Wherever a method is named below, the value is a machine-learned estimate of what it would give, not a calculation or measurement. Some random noise has been added.

This section concerns a film of Be(0001) on MoB2(10-14) with chlorine at 0.50 monolayer coverage at the interface (remark: this method has passed no lab check, and failed one on pairs that react), whose interfacial work of separation (both surfaces relaxed, impurity retained by the one that binds it more strongly) in ML-estimated r2SCAN+rVV10 is 1.3 J/m^2.
When the interface between Cu(111) and BaO-terminated BaZrO3(001) containing hydrogen at a dose of 1.1e15 cm^-2 (remark: this method failed a lab check: a work of adhesion's change between two substrates) is treated with ML-estimated r2SCAN+rVV10, the work of separation is 0.63 J/m^2.
Applied to Pb(111) on B-terminated ZrB2(0001) with 2.6e14 atoms/cm² of carbon trapped beneath the film (remark: not checked against measurements), ML-estimated DFT (r2SCAN) gives the film-substrate work of separation (including relaxation, with the impurity remaining on the surface where it is more stable) as about 0.7 J/m^2.
ML-estimated r2SCAN+rVV10 | TiN(001) on Hf-terminated SrHfO3(101) with 1/3 ML of fluorine between them (remark: this method failed a lab check: a work of adhesion's change between two substrates) | relaxed film-substrate work of separation | about 1.6 J/m^2
The film-substrate work of separation (including relaxation, with the impurity remaining on the surface where it is more stable) obtained with ML-estimated r2SCAN+rVV10 for PdCoO2(01-12) covered first with a sheet density of 2.9e14 chlorine atoms per cm² and then with Ru(0001) (remark: this method has passed no lab check, and failed one on pairs that react) is 0.6 J/m^2.
Modelling the Pb(001)/NiSi(011) junction incorporating fluorine at a coverage of 1.56 ML (remark: not checked against measurements) with ML-estimated DFT (r2SCAN), one finds that the relaxed work of separation (impurity left on the energetically preferred surface) is about 0.3 J/m^2.
If ML-estimated DFT (r2SCAN) is used for Sr(111) in contact with N-terminated Ta2N(-12-11) across an interface containing carbon at a dose of 2.0e14 cm^-2 (remark: not checked against measurements), the resulting work of adhesion (energy per area to part the interface into relaxed surfaces, leaving the impurity where the energy is lower) is 1.9 J/m^2.
For TiAl(101) on baddeleyite-type HfO2(111) with 1.3e15 hydrogen atoms per square centimetre between them (remark: not checked against measurements), the work of separation at the ML-estimated DFT (r2SCAN) level of theory is 0.4 J/m^2.
ML-estimated r2SCAN+rVV10 puts the interfacial work of separation (both surfaces relaxed, impurity retained by the one that binds it more strongly) for Pt(001) bonded to Li2O(110) with 1.1e15 hydrogen atoms per square centimetre in between (remark: this method failed a lab check: a work of adhesion's change between two substrates) at about 1.71 J/m^2.
The entry for Tl(0001) on MoSi2(101) with 13.8 chlorine atoms per square nanometre between them (remark: this method has passed no lab check, and failed one on pairs that react) records the ML-estimated r2SCAN+rVV10 relaxed work of separation (cost per unit area of detaching the film, with the impurity on the more favourable face) as 1.1 J/m^2.
Within ML-estimated r2SCAN+rVV10, the relaxed work of adhesion for Pd(001) on baddeleyite-type HfO2(-111) with 0.83 ML of fluorine trapped beneath the film (remark: this method failed a lab check: a work of adhesion's change between two substrates) comes to about 1.8 J/m^2.
In ML-estimated r2SCAN+rVV10, the relaxed film-substrate work of separation associated with the Tl(0001)/W2C(111) interface with an amount of nitrogen equivalent to 0.93 ML (remark: this method has passed no lab check, and failed one on pairs that react) is 1.12 J/m^2.
For an interface holding chlorine impurities at 3.0e14 cm⁻² between CuAu(101) and B-terminated NbB2(0001) (remark: this method has passed no lab check, and failed one on pairs that react), the relaxed adhesion energy (work per area to split the interface, minimized over which surface keeps the impurity) at the ML-estimated r2SCAN+rVV10 level of theory is about 1.0 J/m^2.
Property: impurity-modified work of separation; system: Sn(100) bonded to HfN(001) with nitrogen at an areal density of 8.9 nm^-2 in between (remark: this method has passed no lab check, and failed one on pairs that react); ML-estimated r2SCAN+rVV10 value: 1.9 J/m^2.
